Values estimated by a neural network (not simulated directly)

[ML-r²SCAN with HSE06 band edges] ordered Cd₀.₇₅Zn₀.₂₅S (P4̄3m), Al replacing Zn (Al_Zn) (remark: further charges may be stable): (+1/0) CTL above the VBM = 2.30 eV
[ML-DD-RSH-CAM] Ra(SCN)₂ (C2/c), interstitial S (Sᵢ) (remark: further charges may be stable): (+1/0) CTL above the VBM = 1.26 eV